Machine-learning estimates, not calculations

At the ML-HSE06 level, a nearest-neighbor pair of interstitial N and a F_i interstitial in wurtzite GaN shows a neutral complex dissociation energy of 2.4 eV.

According to surrogate HSE06, Be substituting for Al paired with the Al vacancy in sapphire (Al2O3) (remark: shallow levels aren't counted) has an energy of the +2/+1 transition above the valence band top of 0.7 eV.